# Predictions of a model fitted to DFT for possibly hypothetical materials (not first-principles results)

With ML-r2SCAN with HSE06 band edges, we obtain for Mg2Au/6H-SiC(0001) (remark: this method failed a lab check) an electron barrier of 1.06 eV.
With ML-r2SCAN+rVV10, we obtain for tetragonal CdAgLiGeS4 in I-4 a mean electron effective mass of 0.266 m_e.
With ML-r²SCAN, we obtain for the orthorhombic Ta2ZrC3(010) surface in Immm a work function of 3.29 eV.
With ML-RPBE, we obtain for the monoclinic Sn2Ga2Ca2SrBa(001) surface in P21/m an adsorption energy of N by RPBE of 0.05 eV.
With ML-r2SCAN+rVV10 with HSE06 band edges, we obtain for a Ho interstitial (Ho(i)) in rhombohedral HoKS2 in R-3m (at the allowed chemical potentials that minimize its formation energy) (remark: further charges may be stable) a formation energy with Fermi level in mid gap of 1.51 eV.
With ML-HSE06 with spin–orbit coupling, we obtain for the AlAs0.5625Sb0.4375/In0.625Ga0.375As0.8125P0.1875 interface, pseudomorphic on In0.5Al0.5As(001) (remark: this method failed a lab check) a hole barrier from the first layer into the second of -0.01 eV.
With ML-r²SCAN, we obtain for rhombohedral Sn4Ga3Y4 in R3 an estimated band gap of 0.00 eV.
Calculations on orthorhombic GaNbSc7NaSi8 in Cmcm with ML-r²SCAN yield an estimated band gap of 0.00 eV.
With ML-HSE06, we obtain for cubic MgLi6I8 in Fm-3m an estimated band gap of 4.73 eV.
Calculations on trigonal Fe16ScTh6LaGe16 in P-3m1 with ML-r²SCAN yield a formation energy of -0.40 eV/atom.
Calculations on MgZnS2 in C2 with ML-r2SCANh yield a static dielectric constant of 7.2.
Calculations on Mn in hcp Co at 500 K with ML-r²SCAN yield a free energy of segregation to grain boundaries of -0.22 eV.
Calculations on Pd8TcSe15 in P1 with ML-r2SCAN+rVV10 yield a plasma frequency of 1.69 eV.
With an ML model of the study of adsorption in HSE06+D4 (starting from r2SCAN+rVV10's structures), we obtain for the trigonal Ga4La3Ge4(01-11) surface in P3 an adsorption energy of S by HSE06+D4 of -1.80 eV.
With ML-r2SCAN+rVV10, we obtain for a ZrSiS contact to 1L-α-In2Se3 (tetrahedral In down) a unrelaxed work of separation of 0.29 J/m².
Calculations on monoclinic Ni3Ta2Zr9P5 in P21/m with ML-r²SCAN yield a formation energy of -1.04 eV/atom.